ML-r2SCAN+rVV10 gives BaCa₅P₄ (C2/m) a Poisson ratio of 0.277. ML-r2SCAN meta-GGA gives MgAu₂F₈ (I422) a Poisson ratio of 0.275. ML-r2SCAN meta-GGA gives YHf7Ru2Pt4Rh2 (P21/m) a Poisson ratio of 0.353. ML-r2SCAN+rVV10 predicts that Mn₄Te₇RuPt (P6₃22) has a Poisson ratio of 0.321. ML-r2SCAN meta-GGA gives TiCo₃C (Pm3̄m) a Poisson ratio of 0.296. ML-r2SCAN meta-GGA gives Ca3Mg7Zn2 (R-3m) a Poisson ratio of 0.245. ML-r2SCAN meta-GGA gives Ti₃Nb₂Mo₃ (Immm) a Poisson ratio of 0.412. ML-r2SCAN meta-GGA gives Ca₃NiAl₃Ge₂ (P6̄2m) a Poisson ratio of 0.191.